# Neural-network predictions (not simulated directly)

crystal & symmetry & method & birefringence at long wavelengths \\
\hline
Na3Mn2Cd3Co4O12 & P1 & ML-r2SCAN+U shifted to the HSE06 gap & 0.124 \\
Li$_{3}$Nd$_{2}$YS$_{6}$ (lithium neodymium yttrium sulfide) & C2/m & ML-r2SCAN shifted to the HSE06 gap with spin–orbit coupling & 0.099 \\
Ba7H7MnN7O & Cc & ML-r2SCAN+rVV10 shifted to the HSE06 gap & 0.065 \\
Tl9Ga4Fe2Cl27 & C2/m & ML-r2SCAN+U+rVV10 shifted to the HSE06 gap & 0.030 \\
Sr$_{3}$CoTa$_{2}$O$_{9}$ (strontium cobalt tantalum oxide) & P$\bar{3}$m1 & ML-r2SCAN+U shifted to the HSE06 gap & 0.0096 \\
CsMgP (cesium magnesium phosphide) & P4/nmm & ML-r2SCAN shifted to the HSE06 gap & 0.052 \\
Cs$_{3}$TlCe$_{2}$Po$_{6}$ & C2/m & ML-r2SCAN+rVV10 shifted to the HSE06 gap & 0.42 \\
BeAs$_{2}$ (beryllium arsenide) & P2$_{1}$/c & ML-r2SCAN+rVV10 shifted to the HSE06 gap & 0.117 \\
Bi$_{2}$Pd(SiO$_{3}$)$_{4}$ & P2$_{1}$/c & ML-r2SCAN shifted to the HSE06 gap & 0.063 \\
ScWO$_{4}$ (scandium tungsten oxide) & Pbcn & ML-r2SCAN+U shifted to the HSE06 gap & 0.220 \\
CsScS$_{2}$ (cesium scandium sulfide) & P6$_{3}$/mmc & ML-r2SCAN shifted to the HSE06 gap & 0.072 \\
RbVOCl$_{4}$ & C2 & ML-r2SCAN+rVV10 shifted to the HSE06 gap & 0.199 \\
KCuHfSe2S & Cmcm & ML-r2SCAN shifted to the HSE06 gap & 0.45 \\
CaMnWO$_{6}$ (calcium manganese tungsten oxide) & P$\bar{3}$1c & ML-r2SCAN+U shifted to the HSE06 gap & 0.209 \\
Rb2WSCl5 & I4mm & ML-r2SCAN+U+rVV10 shifted to the HSE06 gap & 0.120 \\
MnTl$_{2}$Cd$_{3}$Br$_{10}$ (manganese thallium cadmium bromide) & P2$_{1}$ & ML-r2SCAN+rVV10 shifted to the HSE06 gap & 0.034 \\
CuIn$_{2}$Si$_{2}$N$_{5}$ & P3$_{2}$ & ML-r2SCAN shifted to the HSE06 gap & 0.056 \\
Sn$_{3}$Bi$_{2}$Sb$_{4}$F$_{24}$ & Pm & ML-r2SCAN shifted to the HSE06 gap & 0.043 \\
Sr$_{2}$Sc$_{2}$O$_{5}$ (strontium scandium oxide) & C2/c & ML-r2SCAN shifted to the HSE06 gap & 0.048 \\
Gd$_{10}$Lu$_{3}$Sc$_{3}$O$_{24}$ (gadolinium lutetium scandium oxide) & P3c1 & ML-r2SCAN shifted to the HSE06 gap & 0.0057 \\
Zr2CdCu4As2Se8 & P1 & ML-r2SCAN+rVV10 shifted to the HSE06 gap & 0.225 \\
MoNBr$_{3}$ & P$\bar{1}$ & ML-r2SCAN+rVV10 shifted to the HSE06 gap & 0.261 \\
LaPuCd2As2O2 & P4mm & ML-r2SCAN shifted to the HSE06 gap & 0.130 \\
MnSn$_{2}$O$_{6}$ (manganese tin oxide) & C2/c & ML-r2SCAN+U shifted to the HSE06 gap & 0.123 \\
Cs$_{2}$SnH$_{2}$Br$_{4}$ & I4/mmm & ML-r2SCAN+rVV10 shifted to the HSE06 gap & 0.092 \\
KPb(CO$_{3}$)F & P$\bar{6}$m2 & ML-r2SCAN shifted to the HSE06 gap & 0.162 \\
La$_{4}$Cu$_{3}$CrO$_{12}$ (lanthanum copper chromium oxide) & P$\bar{1}$ & ML-r2SCAN+U shifted to the HSE06 gap & 0.30 \\
BaLi$_{2}$SnSe$_{4}$ (barium lithium tin selenide) & I222 & ML-r2SCAN+rVV10 shifted to the HSE06 gap & 0.060 \\
Cs4YO4 & C2/m & ML-r2SCAN shifted to the HSE06 gap & 0.202 \\
Ac$_{2}$MnSiO$_{8}$ & P$\bar{1}$ & ML-r2SCAN+U shifted to the HSE06 gap & 0.261 \\
Lu$_{3}$TaO$_{7}$ (lutetium tantalum oxide) & C222$_{1}$ & ML-r2SCAN shifted to the HSE06 gap with spin–orbit coupling & 0.051 \\